Estimates, from a fitted model

Columns: ML-estimated electrical resistivity [μΩ·cm]; ML-estimated H_V [GPa]; ML-estimated shear modulus [GPa]
Gd2Mn4CoGe2 is 130 5.7 60
Co1.24Ni0.01Si is 71 10.4 101
HoSiAu is 98 4.16 56
Pt5N3 is 43.3 8.6 85
orthorhombic ZrAlGe (Pnma) is 57 6.5 72
TiCr2N is 57 11.4 135
La3Ga4Ir4 is 185 5.9 34.2
NbIn is 33.5 3.55 62
Yb3Pd is 53 0.97 12.4
YbSc2As4 is 116 5.1 43.5
Tm2PPt is 74 5.5 47.2
FeTa4S8 is 314 6.8 56
In0.98Tl0.02 (I4/mmm) is 10.5 0.215 6.0
LaMo4P12 is 195 9.2 95
Ag2Co is 12.2 1.73 36.0
Pr2Pd2Cd is 65 3.10 24.6
TmNi2H2C is 38.0 5.6 55
Ho2SrGe2 is 86 3.64 42.2
Ba(FeYb3)4 is 127 1.28 13.2
OsO2.97N0.03 is 48.1 10.8 80
ErCo2Zr2C is 114 7.4 58
Mn3Ni is 76 4.22 72
Na2SnAu is 46.4 1.44 14.8
La0.23Lu0.77As is 101 5.3 54